# Neural-network predictions for possibly hypothetical materials (not simulated directly)

With ML-r2SCAN+U, we obtain for Sr2MnPuO6 in I4/m an estimated direct gap E_g^dir of 0.91 eV.
With ML-r²SCAN, we obtain for Ba4PdSn8 in Pmm2 a lowest volume plasmon energy E_p of 10.8 eV.